Learned estimates of DFT results for real and hypothetical materials.

ML-r2SCAN gives Y9Zn5TeAs3S13 (R3c) (remark: without LO-TO splitting) a highest zone-center phonon of 346 cm⁻¹. ML-HSE06 gives monoclinic Ca2YGa3TiSi2O14 (C2) (remark: without LO-TO splitting) a highest zone-center phonon of 1005 cm⁻¹. ML-r2SCAN+rVV10 predicts that orthorhombic actinium aluminum telluride Ac3AlTe6 (Cmc2_1) (remark: without LO-TO splitting) has a highest zone-center phonon of 287 cm⁻¹. ML-r2SCAN predicts that Sr2Ni2ZrTe5 (C2/m) (remark: without LO-TO splitting) has a highest zone-center phonon of 209 cm⁻¹.